Approximate values: calculated results with some random noise added.

Method: approximate r2SCAN+rVV10 with HSE06 band edges; property: CBO (LaOCl − GaS); structure: a vertical lanthanum oxychloride/gallium(II) sulfide heterostructure of monolayers; value: about 1.5 eV.
For diffusion of Zn-site Cd via Zn vacancies in zinc-blende ZnTe (q = -2), the energy at the top of the highest solute-atom jump at the approximate r²SCAN level of theory is 0.44 eV.
The approximate r²SCAN result for the energy to transfer the dopant from the GaN interior to the interface of Ga- or In-site Cd at the In0.25Ga0.75N-on-GaN(0001) interface (2.85×10¹⁴ per cm²) (remark: a nearly equal site gives another shift) is -0.22 eV.
If you need the E_rel (lowest found at r = 4.34 Å, q = +1, zero at the nearest pair) for F on O's site next to Ti on Hf's site in HfO2 (Pca21), approximate r²SCAN gives 0.02 eV.
Approximate HSE06 predicts the trap level E_t − E_v (2+/0) for F at an interstitial site next to P replacing Si in 4H-SiC to be about 0.6 eV.
